Machine-learning estimates, not calculations

Q: What does surrogate DFT-HSE06 give for Si on Hf's site next to W on Hf's site in HfO2 [Pca21] (remark: shallow levels aren't counted)?
A: The ε(-5/-6) − E$_v$ is 5.68 eV.